Predictions of a model fitted to DFT (not first-principles results):

We ran ML-RPBE on a PdPt$_3$Si$_4$(001) slab (Pm) and found that its E$_{ads}$(O) from RPBE is -0.4 eV.
When Na4Au2BiSb (Amm2) is calculated with ML-r2SCAN+rVV10, the ΔE$_f$ is -0.5 eV/atom.